Estimates for ideal, clean interfaces

| compound | method | work of separation W_sep [J/m^2] |
|---|---|---|
| ytterbium(111) [Fm-3m] on top of zirconium(0001) [P63/mmc] | surrogate r2SCAN+rVV10 | 2.27 |